Output of a DFT surrogate for materials that may not exist

Calculations on Bi₂S₂Se (R3m, rhombohedral) (temperature: 300) with ML-r2SCAN+rVV10 yield an average LTC at 300 K excluding isotope scattering, from r2SCAN Boltzmann transport calculations of 2.19 W/mK. With ML-r2SCAN, we obtain for AlFO (Pnma, orthorhombic) (300 K) a κ_lat without phonon-isotope scattering of 7.1 W/mK. Calculations on the (103) surface of NdCo2Au2 (I4/mmm) with ML-r2SCAN yield a surface energy of 1.13 J m⁻². With ML-r2SCAN+rVV10 with HSE06 band edges, we obtain for the Ir(001)/NaF(110) interface a Φ_Bn of 3.98 eV.